- (101̄3) hexagonal Mg₄PoSe₃ surface (P6̄m2, #187), from the bulk band edges: ML-hybrid DFT (HSE06) IP 4.63 eV
- ZnF2 (Fm-3m), (110) surface, from the bulk band edges: ML-DFT (r2SCAN) IP 8.60 eV
- (100) orthorhombic SrCaSn surface (Pnma, #62), from the bulk band edges: ML-DFT (r2SCAN) IP 2.27 eV
- (010) orthorhombic Ba₃In₂As₄ surface (Pnnm, #58), from the bulk band edges: ML-DFT (r2SCAN) IP 2.61 eV
- (116) tetragonal Ba₂Ca₂Sb₂O surface (I4/mmm, #139), from the bulk band edges: ML-hybrid DFT (HSE06) IP 3.46 eV
- (010) monoclinic LiCaGaN₂ surface (P2₁/c, #14), from the bulk band edges: ML-DFT (r2SCAN) IP 3.76 eV
- (100) monoclinic Sr₂P₂S₆ surface (P2₁/c, #14), from the bulk band edges: ML-hybrid DFT (HSE06) IP 6.51 eV
- (103) tetragonal Cu₂SrGeS₄ surface (I4cm, #108), from the bulk band edges: ML-hybrid DFT (HSE06) IP 5.59 eV
- (010) monoclinic Tl₂Se₅ surface (Cc, #9), from the bulk band edges: ML-hybrid DFT (HSE06) IP 5.01 eV
- (101̄) monoclinic Ca₂ScRuO₆ surface (P2₁/c, #14), from the bulk band edges: ML-DFT (r2SCAN) IP 5.62 eV
- (001) tetragonal CuAl₃As₂Se₂ surface (P4̄m2, #115), from the bulk band edges: ML-DFT (r2SCAN) IP 5.04 eV
- (0001) rhombohedral Mn₃VGe₃O₁₀ surface (R3̄m, #166), from the bulk band edges: ML-r²SCAN+U IP 4.66 eV